# Output of a DFT surrogate for possibly hypothetical materials

Within ML-PBEsol, ZrCr7SnTe9 [I4/mmm] is found to have a resistivity ρ at 300 K of 103 μΩ·cm.